Q: What does ML-r2SCAN give for a neutral Y vacancy defect in intermetallic Y3MgRh8 [R3m, no. 160] (Y-rich)?
A: The E_f is 3.55 eV.

Task: estimate the ML-r2SCAN+rVV10 result for a neutral Bi vacancy defect in cesium radium bismuth telluride (Cs2RaBi2Te5) [P4/mmm, no. 123] (Bi-rich).
Answer: E_f 2.19 eV